Estimated by a model fitted to DFT

compound; theory; remark; work of separation [J/m²]
orthorhombic Ti₂Se(010) with a hexagonal PdTe(101̄0) overlayer; ML-predicted r2SCAN+rVV10; -; 2.2
hexagonal BaAgSb(0001) with a cubic Li(111) overlayer; ML-predicted r2SCAN+rVV10; this method failed a lab check: work of separation; 0.91